Estimates, from a fitted model

For each compound: ML-estimated Young's modulus [gigapascals]; ML-estimated rigidity [GPa]
La4GeCd is 55 20.5
CTi0.3Zr0.7 is 411 172
Sr8Ga24.33Si10Ge11.67 is 89 37.0
V2MoO7 is 85 34.6
Hf0.1Ti0.9Si0.14N0.77 is 360 146
Co0.1Mo0.9 is 306 111
Cu0.97Co0.03 is 134 49.3
Ru3B2 is 356 139
Ti0.77W0.23C is 505 214
RhTe12 is 45.5 17.5
NaCu4Bi2 is 45.2 16.7
tetragonal Er1.98Pr0.02MgSn2 (space group P4/mbm) is 101 42.1
hexagonal Ti2BS (space group P6_3/mmc) is 270 109
Be0.92Cr0.08Ni is 217 85
orthorhombic Ni3Al2Ge2 (space group Immm) is 158 59
Hf0.1Zr0.9Sn2 is 143 57
FeB4C2O11 is 90 35.9
Mn6SrSbN2 is 148 61
NdSb3Pd is 88 32.9
CoAg is 119 43.0
Ti0.1Mo0.9C is 505 210
Mo0.92W0.08O3 is 92 39.8
Ta0.14Mn0.86C is 355 151
Ti0.95Nb0.05C is 462 193
HfZrTaNbTe4 is 106 42.1
Ca(HS)2 is 29.2 11.6
Al0.66Zr0.33V0.0092Cr0.0008C is 305 127
Ti0.49V0.51N is 369 144
Hf0.1Zr0.9B2 is 514 235
Yb3NbO7 is 197 75
P2SO7 is 39.1 16.0
Dy3Nb0.3Ta0.7O7 is 204 82